{"formula": "ZrN(100) [Fm-3m]/OsAl2(001) [I4/mmm]", "xc": "ML-r2SCAN+rVV10", "remark": "this method failed a lab check", "work of separation [J/m²]": 2.3}
{"formula": "Os(10-10) [P63/mmc]/Bi2Te3(0001) [R-3m]", "xc": "ML-r2SCAN+rVV10", "remark": "this method failed a lab check", "work of separation [J/m²]": 2.1}